Values estimated by a neural network for possibly hypothetical materials (not first-principles results)

When HoScS$_3$ (Pnma, orthorhombic) is calculated with ML-r2SCAN, the electronic permittivity is 7.17.
We ran ML-r²SCAN with HSE06 band edges on a Na-site vacancy in K$_2$RbNa$_6$Fe$_3$Si$_{18}$O$_{45}$ (P1, triclinic) (under the most favorable growth conditions for the defect) (remark: further charges may be stable) and found that its formation energy with Fermi level in mid gap is 0.80 eV.
When a substitutional Li impurity at the Mg site in ordered Mg$_{0.5}$Zn$_{0.5}$Te (P$\bar{4}$m2, tetragonal) is calculated with ML-r²SCAN+rVV10 with HSE06 band edges (remark: further charges may be stable), the transition level above valence band (0/-1) is 0.28 eV.
When tetragonal CuInSe$_2$(110) with an orthorhombic AlGaN$_2$(100) [wurtzite (11-20)] overlayer is calculated with ML-r²SCAN+rVV10 with HSE06 band edges, the valence offset (film less substrate) is -1.50 eV.
We ran ML-HSE06+SOC on the Hg$_{0.125}$Zn$_{0.8125}$Mg$_{0.0625}$Se–In$_x$Ga$_{1-x}$As (x = 0.375) heterointerface (substrate: GaAs(001)) (remark: this method failed a lab check) and found that its hole barrier from the first layer into the second is -0.87 eV.
We ran ML-r²SCAN+rVV10 on the Al$_2$P$_4$S$_{13}$(100) surface (P$\bar{1}$, triclinic) and found that its ionization potential is 6.44 eV.
We ran ML-r2SCAN on Ta$_3$TiSi$_5$ (Amm2, orthorhombic) and found that its formation energy is -0.54 eV per atom.
When In0.4375Al0.125Ga0.4375P/Al0.9375Ga0.0625As on GaAs(001) is calculated with ML-HSE06+SOC (remark: this method failed a lab check), the hole barrier from the first layer into the second is -0.02 eV.